Lu$_{2}$SeS$_{2}$ [Immm, #71]; ML-hybrid DFT (HSE06); predicted least direct gap with spin-orbit coupling 3.1 eV
SmAuO2 [P63/mmc]; ML-DFT (r2SCAN) (remark: 4f levels left out); predicted least direct gap with spin-orbit coupling 2.7 eV
Rb$_{6}$Fr$_{3}$Ge$_{2}$B$_{3}$S$_{13}$ [Pmmn, #59]; ML-hybrid DFT (HSE06); predicted least direct gap with spin-orbit coupling 3.6 eV
PtAg$_{2}$I$_{2}$Cl$_{4}$ [P2$_{1}$2$_{1}$2$_{1}$, #19]; ML-r2SCAN+rVV10; predicted least direct gap with spin-orbit coupling 1.0 eV
Nb$_{3}$Mg$_{2}$Ho$_{3}$O$_{14}$ [R$\bar{3}$m, #166]; ML-hybrid DFT (HSE06) (remark: 4f levels left out); predicted least direct gap with spin-orbit coupling 4.3 eV
CsSbTe$_{3}$ [P2$_{1}$, #4]; ML-hybrid DFT (HSE06); predicted least direct gap with spin-orbit coupling 1.0 eV
Ba3NaTlAg2Br6Cl6 [C2/m]; ML-r2SCAN+rVV10; predicted least direct gap with spin-orbit coupling 0.7 eV
YLu(PO4)2 [I-4m2]; ML-hybrid DFT (HSE06); predicted least direct gap with spin-orbit coupling 7.8 eV
CuBiTe$_{2}$ [Pnma, #62]; ML-hybrid DFT (HSE06); predicted least direct gap with spin-orbit coupling 0.5 eV
Ga$_{2}$CaI$_{8}$ [C2/m, #12]; ML-r2SCAN+rVV10; predicted least direct gap with spin-orbit coupling 2.2 eV
Al$_{2}$Se$_{2}$O$_{10}$Te [P2$_{1}$/c, #14]; ML-hybrid DFT (HSE06); predicted least direct gap with spin-orbit coupling 5.6 eV
Sr2SnSe4 [P21/m]; ML-hybrid DFT (HSE06); predicted least direct gap with spin-orbit coupling 2.0 eV
As$_{2}$MgO$_{4}$ [Cmce, #64]; ML-GW (G₀W₀@r2SCAN); predicted least direct gap with spin-orbit coupling 5.6 eV
AlSr$_{3}$O$_{3}$At$_{3}$ [Pnma, #62]; ML-DFT (r2SCAN); predicted least direct gap with spin-orbit coupling 2.8 eV
ordered Na$_{1.5}$Li$_{0.5}$PbS$_{3}$ [C2/m, #12]; ML-r2SCAN+rVV10; predicted least direct gap with spin-orbit coupling 1.3 eV
C$_{8}$H$_{19}$N$_{3}$Th$_{2}$SSb$_{2}$ [P$\bar{1}$, #2]; ML-r2SCAN+rVV10; predicted least direct gap with spin-orbit coupling 2.4 eV
BCaF$_{5}$ [C2/c, #15]; ML-DFT (r2SCAN); predicted least direct gap with spin-orbit coupling 7.8 eV
Mo$_{6}$In$_{2}$Se$_{7}$ [R3, #146]; ML-r2SCAN+rVV10; predicted least direct gap with spin-orbit coupling 0.4 eV
In2TeS2 [Immm]; ML-hybrid DFT (HSE06); predicted least direct gap with spin-orbit coupling 1.6 eV
ordered Sr$_{2}$Ge$_{0.5}$Si$_{0.5}$ [R$\bar{3}$m, #166]; ML-hybrid DFT (HSE06); predicted least direct gap with spin-orbit coupling 0.8 eV
AgBW$_{2}$O$_{8}$ [C2/c, #15]; ML-DFT (r2SCAN); predicted least direct gap with spin-orbit coupling 2.3 eV
Cs4Ag2BiAuBr6 [Fdd2]; ML-hybrid DFT (HSE06); predicted least direct gap with spin-orbit coupling 2.1 eV
PaZn$_{2}$Cs$_{3}$O$_{6}$ [P$\bar{3}$m1, #164]; ML-DFT (r2SCAN); predicted least direct gap with spin-orbit coupling 2.6 eV
RbTlGeSeS2 [C2/m]; ML-hybrid DFT (HSE06); predicted least direct gap with spin-orbit coupling 2.6 eV
Na$_{3}$Al$_{2}$As$_{5}$W$_{6}$O$_{35}$ [P4$_{2}$/m, #84]; ML-DFT (r2SCAN); predicted least direct gap with spin-orbit coupling 3.4 eV
PbCH$_{5}$SCl$_{3}$ [Pm, #6]; ML-hybrid DFT (HSE06); predicted least direct gap with spin-orbit coupling 2.0 eV
AlZnPSe [R3m, #160]; ML-r2SCAN+rVV10; predicted least direct gap with spin-orbit coupling 2.6 eV
SrBa$_{2}$F$_{6}$ [Immm, #71]; ML-DFT (r2SCAN); predicted least direct gap with spin-orbit coupling 7.3 eV
Bi$_{2}$SrO$_{4}$ [I4$_{1}$, #80]; ML-hybrid DFT (HSE06); predicted least direct gap with spin-orbit coupling 3.3 eV
BiLaBa$_{2}$Se$_{6}$ [I4/m, #87]; ML-DFT (r2SCAN); predicted least direct gap with spin-orbit coupling 0.9 eV
ordered In$_{0.5}$GaAl$_{0.5}$O$_{3}$ [Pna2$_{1}$, #33]; ML-DFT (r2SCAN); predicted least direct gap with spin-orbit coupling 3.1 eV
Ga$_{4}$CdAs$_{4}$S [R3m, #160]; ML-DFT (r2SCAN); predicted least direct gap with spin-orbit coupling 0.7 eV